However they are worded, all statements below give machine-learned estimates of the named method's results, not calculations or measurements. Some random noise has been added.

Note that the estimated r2SCAN+rVV10 separation energy per unit area (after relaxation, impurity kept on the side that minimizes the energy) for the interface between Pd(001) and rock salt-structured NbN(001) containing 4.1 atoms/nm² of Cl (remark: this method has passed no lab check, and failed one on pairs that react) is 0.66 J m⁻².
What does estimated r2SCAN+rVV10 give for the relaxed work of separation of Ni(111) bonded to delafossite-structured PtCoO2(01-12) with B at 0.38 monolayer coverage in between (remark: this method has passed no lab check, and failed one on pairs that react)? about 2.8 J m⁻².
[estimated DFT-r2SCAN] The interface segregation energy for Na at an interstitial site at the interface of Y2In (relaxed from COD 1539401) on Si(001) (remark: an idealized interface) is about -0.8 eV.
For the interfacial work of separation of the interface between Mo(110) and pseudobrookite-structured Ta3N5(110) containing O at an areal density of 3.6 nm^-2 (remark: not checked against measurements), estimated DFT-r2SCAN yields 1.61 J m⁻².
The estimated DFT-r2SCAN value of the segregation energy (negative when the best interface site is more stable than a site inside the semiconductor) for an interface between VN and Si(110) containing one Be atom in place of a host Si atom (remark: an idealized interface) is -2.27 eV.
For reference, the estimated r2SCAN+rVV10 relaxed film-substrate work of separation for Ag(111) deposited over 4.0 S atoms per square nanometre on fluorite-structured NiSi2(111) (remark: this method has passed no lab check, and failed one on pairs that react) is 1.43 J m⁻².
Using estimated DFT-r2SCAN, we find that the dopant segregation energy (best interface site relative to the semiconductor interior, negative if the interface is preferred) for Se substituting for Si at the Si(001) face beneath a layer of Pt (remark: an idealized interface) is -2.20 eV.
Next is an overlayer of Cu(001) on N-ended TaN(0001) (tungsten carbide type) with 0.44 ML of B at the buried interface (remark: this method has passed no lab check, and failed one on pairs that react), where estimated r2SCAN+rVV10 puts the work of adhesion (energy per area to part the interface into relaxed surfaces, leaving the impurity where the energy is lower) at about 2.1 J m⁻².
The estimated DFT-HSE06 prediction for the binding energy Eb for neutral pair from neutral constituents (energy cost of separating the pair) of a substitutional tungsten atom neighboring a substitutional vanadium atom in diamond cubic Si is about 2.2 eV.
Using estimated DFT-HSE06, we find that the pairwise binding energy for 1L WS2 with Be occupying one W site sitting right next to Bi at a site normally held by S (remark: all defects neutral) is 1.9 eV.
At the estimated DFT-r2SCAN level, the relaxed separation work for a layer of K(110) on a substrate of rock salt-structured TiN(110) with C at a dose of 7.9e14 cm^-2 sandwiched between them (remark: not checked against measurements) is 0.9 J m⁻².
